# Approximate values from a learned model for materials that may not exist (not first-principles results)

| formula | symmetry | method | result |
|---|---|---|---|
| CaGa2Se2S2 | Cccm | ML-r²SCANh | optical dielectric constant 5.50 |
| HoGaO3 | Pnma | ML-r²SCANh | optical dielectric constant 4.01 |
| As4 Ge1 S7 | P2$_{1}$ | ML-DFT-HSE06 | optical dielectric constant 6.89 |
| Co1 K1 O9 P3 | P$\bar{6}$c2 | ML-DFT-HSE06 | optical dielectric constant 2.42 |
| CdCa2TeO6 | R3 | ML-HSE06, on the structure from r²SCAN+U | optical dielectric constant 3.51 |
| B2 F2 O3 Sn1 | P31m | ML-DFT-HSE06 | optical dielectric constant 3.17 |
| B1 La1 O3 | P2$_{1}$/m | ML-DFT-r2SCAN | optical dielectric constant 3.51 |
| Cu2 Fe1 H1 Mn6 O10 | P4/mmm | ML-r²SCAN+U and HSE06 | optical dielectric constant 4.92 |
| Cu3 O4 Zn1 | C222 | ML-DFT-r2SCAN | optical dielectric constant 6.48 |
| Br1 Cs1 F8 H2 | P$\bar{1}$ | ML-r²SCAN and HSE06 | optical dielectric constant 2.09 |
| Cs3Sr3Y4ClO10 | Pnma | ML-DFT-HSE06 | optical dielectric constant 3.36 |
| Ga9CrO12(SbO3)2 | P1 | ML-DFT-HSE06 | optical dielectric constant 3.69 |
| Sn3 Sr1 Te4 | R3m | ML-HSEsol | optical dielectric constant 22.3 |
| RbBO2 | P-4m2 | ML-DFT-r2SCAN | optical dielectric constant calculated with r2SCAN 2.61 |
| O7 Sb1 V1 Zn2 | Cm | ML-DFT-r2SCAN | optical dielectric constant 4.13 |
| Ca1 La1 O6 P1 Sn1 | Pc | ML-r²SCAN+U and HSE06 | optical dielectric constant 3.78 |
| LaZnF5 | C2/c | ML-DFT-r2SCAN | optical dielectric constant calculated with r2SCAN 2.25 |
| As2 Ga1 Li1 Zn1 | I$\bar{4}$ | ML-DFT-r2SCAN | optical dielectric constant calculated with r2SCAN 11.1 |
| Li4 Se8 Sn3 | R$\bar{3}$m | ML-DFT-r2SCAN | optical dielectric constant calculated with r2SCAN 7.37 |
| spinel Lu$_{2}$MgS$_{4}$ | - | ML-DFT-HSE06 | optical dielectric constant 4.84 |
| Zn2Fe2STe3 | P-4m2 | ML-DFT-HSE06 | optical dielectric constant 7.56 |
| Ba2 Ca3 O25 P5 V5 | P1 | ML-DFT-HSE06 | optical dielectric constant 3.29 |
| Cr3 Li1 Mn5 Nb3 O20 | P$\bar{1}$ | ML-r²SCAN+U and HSE06 | optical dielectric constant 5.17 |
| La3 O7 Ta1 | Cmcm | ML-DFT-HSE06 | optical dielectric constant 4.19 |